# Neural-network predictions for real and hypothetical materials (not calculations)

Q: What does ML-r²SCAN+rVV10 give for Pm-3n V3Si(100) deposited on R-3m Ba2NF(10-14)?
A: The dipole potential step across the interface is 2.75 eV.